NpTi2Si4SbW in No. 62
functional: ML-r2SCAN
predicted SOC-corrected band gap: 0.00 eV

La4Pt2In3 in No. 12
functional: ML-r2SCAN
remark: probably metallic, and in good metals electrons carry most of the heat
amorphous limit of the lattice thermal conductivity: 0.405 W/(m·K)

Fe9Cu3NiCl26 in No. 47
functional: ML-r2SCAN+U+rVV10
magnetic transition temperature from mean-field theory (MFT): 118 K

RuCl3O9 in No. 2, neutral missing chlorine atom, Cl-rich
functional: ML-r2SCAN
formation energy before relaxation: 4.47 eV

Y3Ta2P6 in No. 58
functional: ML-r2SCAN
elastic anisotropy index Aᵁ: 0.31

W3Se2S4 in P-6m2
functional: ML-r2SCAN+rVV10
energy separation between the two highest valence bands: 0.096 eV

SnMo2Ag8(Ag2) in No. 2
functional: ML-r2SCAN+rVV10
C11: 172 GPa

AgPrTe2 in Fd-3m
functional: ML-r2SCAN+rVV10
ratio of bulk to shear moduli (K/G): 2.76

PbGe3S4 in No. 6
functional: ML-r2SCAN+rVV10 and r2SCAN
effective g33 along the optimum direction: 62 mV m/N

K2CdZr3S8 in No. 160
functional: ML-r2SCAN+rVV10
average volume per atom: 26.1 Å³/atom

AgCoFeF6 in P42nm
functional: ML-r2SCAN+U
saturation magnetisation μ_0M_s: 0.242 T

MgPtGa in I4mm
functional: ML-r2SCAN
E_coh: 4.03 eV per atom